Approximate values from a learned model for real and hypothetical materials (not simulated directly).

compound & symmetry & functional & result \\
\hline
Zr$_{6}$RhSc$_{2}$ & P3, no. 143 & ML-r²SCAN & optical reflectivity R at 633 nm 58.2 % \\
Ti$_{4}$SnSb & P$\bar{6}$m2, no. 187 & ML-r²SCAN & compressional wave velocity 5.24 km/s \\